| Crystal | Space group | Case | Method | Ionization energy [eV] |
|---|---|---|---|---|
| BiTeS4 (11-1) surface | C2 | - | ML-r2SCAN+rVV10 | 5.55 |
| Ca4TaInSbN7 | C2/m | (10-1) surface | ML-r2SCAN+rVV10 | 3.77 |